Learned estimates of DFT results.

ML-r2SCAN with HSE06 band edges gives a PdSi/AlN (0001) stack (remark: this method failed a lab check) a barrier height ΦBn of 2.72 eV.